{"formula": "orthorhombic Ca₂Mg₂Cu₂IrAu", "sg": "Pmmm", "xc": "ML-r²SCAN", "bulk resistivity times mean free path along the axis where the product is largest [×10⁻¹⁶ Ω m²]": 20.6}